Estimates, from a fitted model

# ML-estimated band gap [electron volts]; ML-estimated Debye temperature [K]; ML-estimated static dielectric constant; ML-estimated formation enthalpy [eV/atom]
K3RbDy4Cl16: 6.13 180 6.7 -2.50
Li5CuSe8: 1.13 240 12.1 -0.80
TlCe2CuS4: 1.68 230 17.8 -1.69
Pb0.85Sn0.15Cl2 (#62): 4.06 150 36.2 -1.21
CuIn0.79Al0.21Se2: 1.23 230 11.2 -0.57
K2Dy0.05Ho0.95PWO8: 3.89 330 10.2 -2.80
Cd0.85Hg0.15Te: 0.95 150 11.6 -0.45
NaCaN: 1.78 470 13.5 -0.53
Al2AgBr7: 4.56 120 4.65 -1.19
ErMgO3: 5.61 500 15.6 -3.38
Y0.53Al0.47N: 3.58 550 16.4 -1.69
Hf0.7Si0.3S2: 2.14 240 17.6 -1.46
Ga2Ag2Bi2S3Cl8: 2.30 170 13.7 -0.91
Cd0.9Ag0.1SF0.06: 2.21 210 10.8 -0.73
Cs2Ge0.98Sb0.02Se3: 2.22 130 7.6 -1.06
P-3m1 Al2Cu2O5: 2.83 570 9.3 -2.30
Zn0.11Cd0.89S: 2.51 230 8.7 -0.80
SmBe3Cd12AsSe19: 1.88 200 11.6 -0.74
YInTe3: 1.03 160 14.6 -0.99
MgCd4Te4S: 1.83 170 9.7 -0.65
Na2Si2HgSe6: 2.41 170 10.8 -0.74
Cs3Si3H7As2O16: 5.66 300 6.0 -1.96
Rh0.8Ir0.2ScO3: 1.80 460 15.1 -2.40
AgBe2BO3Cl2: 4.93 320 5.5 -2.16
SbTeAs2Se2I3: 1.36 150 37.8 -0.19
Li6CrCl9: 3.20 320 7.1 -1.91
Mn0.1Fe1.9S2O9: 2.45 470 9.7 -1.62
Cs3BaCd2InSb4: 0.75 140 14.4 -0.58
CsHgSbTe3: 0.99 110 18.8 -0.45
CsSnBr2F: 2.72 130 14.8 -1.79
RbGe3PPb4O13: 3.51 260 23.3 -1.83
Pb5S2I5.64Au0.36: 1.79 110 28.1 -0.54